Every entry in this file is a machine-learned estimate of what the listed functional would return, not a calculated or measured result. Some random noise has been added.

Note that the estimated DFT (r2SCAN) relaxed work of separation (cost per unit area of detaching the film, with the impurity on the more favourable face) for an overlayer of Ag(001) on Ti-terminated Ti5Si3(0001) (Mn5Si3 type) with 1.0e15 atoms/cm² of sulfur at the buried interface (remark: not checked against measurements) is 0.75 J m-2.
If estimated DFT (r2SCAN) is used for a film of Ag(111) on TiN(110) (rock salt type) with a sheet density of 1.1e15 magnesium atoms per cm² at the interface (remark: not checked against measurements), the resulting work of separation (relaxed separated slabs minus the joined interface, per unit area, with the impurity on its preferred side) is 2.0 J m-2.
Next is Pd2Si(11-21) (Fe2P type) coated with Os(0001), with 1.3e15 nitrogen atoms per square centimetre at the boundary (remark: this method has passed no lab check, and failed one on pairs that react), where estimated r2SCAN+rVV10 puts the relaxed work of separation (cost per unit area of detaching the film, with the impurity on the more favourable face) at 2.6 J m-2.
The separation energy per unit area (after relaxation, impurity kept on the side that minimizes the energy) for Sb(0001) on CoSi2(110) (fluorite type) with 2.5e14 carbon atoms per square centimetre trapped beneath the film (remark: this method has passed no lab check, and failed one on pairs that react), according to estimated r2SCAN+rVV10, is 1.5 J m-2.
The table lists the estimated DFT (r2SCAN) work of separation (relaxed separated slabs minus the joined interface, per unit area, with the impurity on its preferred side) for the interface between Sn(100) and SiO2(111) (α-cristobalite structure) containing 8.6 atoms of oxygen per square nanometre (remark: not checked against measurements) as 0.5 J m-2.
Modelling Pd(111) deposited over fluorine at a dose of 1.1e15 cm^-2 on MgAl2O4(001) (spinel type) (remark: not checked against measurements) with estimated DFT (r2SCAN), one finds that the relaxed film-substrate work of separation is 0.6 J m-2.
Using estimated DFT (r2SCAN), we find that the work of separation after relaxation for Pb(001) in contact with TaSi2(10-11) (C40 type) across an interface containing sulfur at a coverage of 2/3 ML (remark: not checked against measurements) is 0.23 J m-2.
In the case of Bi(0001) on MoSi2(110) (molybdenum disilicide type) with a sheet density of 1.1e15 titanium atoms per cm² trapped beneath the film (remark: not checked against measurements), the interfacial work of separation from estimated DFT (r2SCAN) is 2.6 J m-2.
For the relaxed separation energy per unit area for a film of Pt(001) on InTaO4(010) (wolframite type) with 13.1 atoms/nm² of boron at the interface (remark: not checked against measurements), the estimated DFT (r2SCAN) value is about 1.83 J m-2.
For an interface holding 9.3 atoms/nm² of oxygen between Al(001) and VN(001) (rock salt type) (remark: this method has passed no lab check, and failed one on pairs that react), estimated r2SCAN+rVV10 gives the impurity-modified work of separation as 1.2 J m-2.
The estimated DFT (r2SCAN) number for the work of separation after relaxation of the interface between Cd(0001) and TiO2-terminated BaTiO3(001) (cubic perovskite type) containing carbon at 2.1 atoms per nm² (remark: not checked against measurements) is 0.2 J m-2.
Evaluating the relaxed work of separation (impurity left on the energetically preferred surface) for a layer of Zr(0001) on a substrate of TiSi(110) (FeB type) with 6.7 silicon atoms per square nanometre sandwiched between them (remark: not checked against measurements) with estimated DFT (r2SCAN) gives 2.9 J m-2.
Estimated r2SCAN+rVV10 work of separation after relaxation for a layer of Au(111) on a substrate of KCl(001) (rock salt type) with chlorine at 0.44 monolayer coverage sandwiched between them (remark: this method failed a lab check: a work of adhesion's change between two substrates): 0.5 J m-2.
Result for Re(0001)/MoC(10-10) (tungsten carbide type) with an amount of carbon equivalent to 0.33 ML between film and substrate (remark: not checked against measurements), estimated DFT (r2SCAN) level, work of separation (relaxed separated slabs minus the joined interface, per unit area, with the impurity on its preferred side): 3.9 J m-2.
